# Machine-learning estimates for possibly hypothetical materials (not calculations)

Crystal & Symmetry & System & Functional & Result \\
\hline
NiO₂₄P₆Zr₄ & P1̄ & - & ML-r2SCANh & static dielectric constant ε_0 9 \\
Sr2As3O8 & C2/m & (110) surface, from the bulk band edges & ML-r2SCAN+U & IP 4.9 eV \\